Properties predicted by machine learning (not calculations):

Q: What does ML-DFT (r2SCAN) give for Rb4Al3Si3O12(OThN) (space group Ccc2)?
A: The bulk modulus B0 is 77 GPa.

Task: estimate the ML-DFT (r2SCAN) result for Zr3Co8Zn (space group R3m).
Answer: heat of formation -0.18 eV per atom

Task: estimate the ML-r²SCAN with HSE06 band edges result for AlGaN2(0001) with a TiFe overlayer (remark: this method failed a lab check).
Answer: Schottky barrier height for electrons 0.90 eV

Q: What does ML-r²SCAN+rVV10 give for C16H18N2O (space group P-43m)?
A: The heat of formation is -0.08 eV per atom.

Task: estimate the ML-DFT (r2SCAN) result for Y5HfIn6 (space group Imm2, No. 44).
Answer: heat of formation -0.51 eV per atom

Q: What does ML-r²SCAN with HSE06 band edges give for Zr3Cu4Si2 on diamond(110) (remark: this method failed a lab check)?
A: The Schottky barrier height for electrons is 4.28 eV.

Task: estimate the ML-r²SCAN+rVV10 result for Ni(NH3)4(SeCN)2 (space group C2/m).
Answer: CBM effective mass 4.3 m_0

Task: estimate the ML-DFT (r2SCAN) result for BiScO3 (space group P21/c).
Answer: r2SCAN-BTE orientationally averaged lattice thermal conductivity at 300 K in the isotopically pure limit 2.65 W/m-K